At the ML-r²SCAN+rVV10 level, C₂H₂ClN₃ (Pca2₁) shows a heat of formation of -0.02 eV/atom.
According to ML-r2SCAN meta-GGA, the (101̄3) face of Fe₃Ga₂Ge (iron gallium germanide) (P6/mmm) has a surface formation energy of 1.65 J/m^2.
At the ML-HSE06 hybrid DFT level, Ag₂CuF₇PtS₂Y₂ (C2/c) shows a predicted E_gap of 1.77 eV.
At the ML-r2SCAN meta-GGA level, Sr₂CaYAl₈ intermetallic (I4/m) shows a compression modulus of 54 GPa.
According to ML-r²SCAN+rVV10, the (110) surface of SrMgN (Amm2) has a surface formation energy of 0.72 J/m^2.
According to ML-r2SCAN meta-GGA, Cu₂ScSi (Cmcm) has a heat of formation of -0.47 eV/atom.
According to ML-r2SCAN meta-GGA, Rh₂Ge/Si(100) has an energy per unit interface area of -0.55 J/m^2.
At the ML-DFT (PBEsol) level, the (0001) face of Ag₂Au₆GeMnMo₂ (R3m) shows a workfunction of 4.71 eV.